Surrogate-model predictions

{"formula": "NbAs(101) [I4_1md]/NdB6(111) [Pm-3m] junction", "xc": "ML-r²SCAN+rVV10", "work of separation [J/m²]": 1.72}
{"formula": "TaAs2(10-1) [C2/m]/NbSe2(0001) [P6_3/mmc] junction", "xc": "ML-r²SCAN+rVV10", "work of separation [J/m²]": 0.45}
{"formula": "TiGa3(001) [I4/mmm]/ErAs(100) [Fm-3m] junction", "xc": "ML-r²SCAN+rVV10", "work of separation [J/m²]": 1.56}
{"formula": "HfRu(110) [Pm-3m]/TaIr3(110) [Pm-3m] junction", "xc": "ML-r²SCAN+rVV10", "work of separation [J/m²]": 5.19}
{"formula": "Pd3Sn(110) [Pm-3m]/Dy2O2Te(103) [I4/mmm] junction", "xc": "ML-r²SCAN+rVV10", "remark": "this method failed a lab check: work of separation", "work of separation [J/m²]": 1.52}
{"formula": "Pnma CaZrO3(010) on Fm-3m SrO(100)", "xc": "ML-r²SCAN+rVV10", "work of separation [J/m²]": 1.04}
{"formula": "R-3m PdCoO2(01-12) on P63/mmc Lu(10-11)", "xc": "ML-r²SCAN+rVV10", "work of separation [J/m²]": 4.38}
{"formula": "CuPd(110) on MnP-type NiSi(011)", "xc": "ML-r²SCAN+rVV10", "remark": "this method has passed no lab check, and failed one on pairs that react", "work of separation [J/m²]": 3.56}